# Values estimated by a neural network (not calculations)

Compound; Symmetry; Theory; Remark; Result
W3Sc on top of a-ZrO2; -; ML-r²SCAN; a learned potential made the glass; W_sep (unrelaxed) 4.00 J m-2
triclinic Ba2 N6 Si2 Sr3; P-1; ML-r²SCAN; -; ion-clamped dielectric constant (r²SCAN) 5.24